Estimates for ideal, clean interfaces

Within ML-r2SCAN+rVV10, the cubic Nb3Al2C (100)/tetragonal Mo5Ge3 (100) interface is found to have an interfacial work of separation of 3.21 J/m².
Within ML-r2SCAN+rVV10, the TiSi2 (010) [Fddd]/rhombohedral Bi2Se3 (0001) interface (remark: this method failed a lab check: work of separation) is found to have an interfacial work of separation of 0.69 J/m².
Fm-3m NbN(100) on I4/mmm Ca4As2O(001) was studied in ML-r2SCAN+rVV10 (remark: this method failed a lab check: work of separation), where its interfacial work of separation equals 1.09 J/m².
the orthorhombic BaCu2S2 (001)/orthorhombic RuGa2 (001) interface was studied in ML-r2SCAN+rVV10, where its interfacial work of separation equals 2.14 J/m².
the tetragonal Mn2Au (110)/L12 ThRh3 (100) interface was studied in ML-r2SCAN+rVV10, where its interfacial work of separation equals 3.88 J/m².
Within ML-r2SCAN+rVV10, the hexagonal CdS (11-20)/ε-GaSe (0001) interface is found to have an interfacial work of separation of 0.24 J/m².
Cmcm Nb2B3(010) on F-43m AlSb(110) was studied in ML-r2SCAN+rVV10 (remark: this method failed a lab check: work of separation), where its interfacial work of separation equals 2.71 J/m².
Fd-3m LaRu2(111) on Fm-3m Li2Te(111) was studied in ML-r2SCAN+rVV10 (remark: this method failed a lab check: work of separation), where its interfacial work of separation equals 1.2 J/m².